Machine-learning estimates, not calculations

## Ti6Ge5 (110)/LaNi2 (111) junction
surrogate r2SCAN+rVV10 results
work per unit area to separate the interface into two free surfaces: 3.01 J m⁻²

## SiO2 (100) [I-42d]/InBO3 (10-14) junction
surrogate r2SCAN+rVV10 results
work per unit area to separate the interface into two free surfaces: 2.18 J m⁻²

## TiSi2 (010) [Cmcm]/Ba3As14 (011) junction
surrogate r2SCAN+rVV10 results
remark: this method failed a lab check: work of separation
work per unit area to separate the interface into two free surfaces: 1.13 J m⁻²

## I41/amd WB(001) on R-3 Y6WO12(01-12)
surrogate r2SCAN+rVV10 results
remark: this method failed a lab check: work of separation
work per unit area to separate the interface into two free surfaces: 1.32 J m⁻²